Estimated by a model fitted to DFT

When a defect pair of an Al vacancy defect and a Sn-for-Al substitution in wurtzite AlN is calculated with ML-predicted HSE (remark: shallow levels aren't counted), the E(+2/+1) - E<sub>VBM</sub> is 0.22 eV.
When a defect pair of the vanadium interstitial and a Sn-for-Ga substitution in ZB GaAs is calculated with estimated HSE, the association energy for Sn<sub>Ga</sub> (q = +1) + vanadium<sub>i</sub> (q = +1) ⇌ (Sn<sub>Ga</sub>-vanadium<sub>i</sub>) (q = +2) (positive if bound) is -0.24 eV.
When a defect pair of the Cr interstitial and a substitutional Ti atom in diamond (C) is calculated with ML-estimated HSE, the association energy for neutral defects (positive if bound) is 2.33 eV.
We ran estimated HSE on a defect pair of the Li interstitial and a Nb-for-Hf substitution in monoclinic HfO<sub>2</sub> and found that its association energy for Fermi level in the middle of the gap (positive if bound) is -0.09 eV.
When a defect pair of a C vacancy defect and a Pd-for-C substitution in 4H-SiC is calculated with ML-predicted HSE, the association energy for Pd<sub>C</sub> (q = 0) + Vac<sub>C</sub> (q = +1) ⇌ (Pd<sub>C</sub>-Vac<sub>C</sub>) (q = +1) (positive if bound) is 2.57 eV.
When a defect pair of the Na interstitial and a Be-for-Si substitution in α-quartz SiO<sub>2</sub> is calculated with estimated HSE (remark: shallow levels aren't counted), the E(+1/0) - E<sub>VBM</sub> is 0.91 eV.
We ran ML-estimated HSE on a defect pair of a Zr-for-Al substitution and a Be-for-Al substitution in corundum (Al<sub>2</sub>O<sub>3</sub>) (remark: shallow levels aren't counted) and found that its E(-1/-2) - E<sub>VBM</sub> is 7.78 eV.
We ran estimated HSE on a defect pair of the Mn interstitial and a N vacancy defect in wurtzite GaN (P6<sub>3</sub>mc) (remark: shallow levels aren't counted) and found that its E(+1/0) - E<sub>VBM</sub> is 2.48 eV.
We ran estimated HSE on a defect pair of the Li interstitial and the Be interstitial in h-BN and found that its association energy for Be<sub>i</sub> (q = +2) + Li<sub>i</sub> (q = +1) ⇌ (Be<sub>i</sub>-Li<sub>i</sub>) (q = +3) (positive if bound) is -1.7 eV.
When a defect pair of a P-for-Ge substitution and a C-for-Ge substitution in α-quartz GeO<sub>2</sub> (P3<sub>1</sub>21) is calculated with ML-HSE, the association energy for Fermi level at the conduction band minimum (positive if bound) is 1.18 eV.
When a defect pair of an As-for-Ga substitution and an Al-for-Ga substitution in β-Ga<sub>2</sub>O<sub>3</sub> (C2/m) is calculated with estimated HSE (remark: shallow levels aren't counted), the E(+2/0) - E<sub>VBM</sub> is 2.9 eV.
When a defect pair of the Co interstitial and a La-for-Zr substitution in monoclinic ZrO<sub>2</sub> is calculated with estimated HSE, the association energy for La<sub>Zr</sub> (q = -1) + Co<sub>i</sub> (q = +1) ⇌ (La<sub>Zr</sub>-Co<sub>i</sub>) (q = 0) (positive if bound) is 0.47 eV.
When a defect pair of a Sn-for-Si substitution and a Be-for-Si substitution in β-Si<sub>3</sub>N<sub>4</sub> is calculated with ML-predicted HSE (remark: shallow levels aren't counted), the E<sub>CBM</sub> - E(0/-1) is 4.97 eV.
When Si<sub>i</sub> diffusion in rhombohedral LiTaO<sub>3</sub> (q=+4) is calculated with ML-HSE, the migration barrier is 2.15 eV.
When a defect pair of the Na interstitial and an In-for-La substitution in rhombohedral LaAlO<sub>3</sub> is calculated with ML-predicted HSE (remark: shallow levels aren't counted), the E(+2/+1) - E<sub>VBM</sub> is 0.11 eV.
We ran ML-estimated HSE on C on Mg's site next to S on O's site in MgO (Fm-3m) (remark: shallow levels aren't counted) and found that its E(+2/0) - E<sub>VBM</sub> is 4.22 eV.